Machine-learning estimates, not calculations

I41/a HfGeO4(001) on a F-43m GaAs(100) substrate was studied in ML-estimated r2SCAN+rVV10, where its ideal work of separation equals 0.71 J/m^2.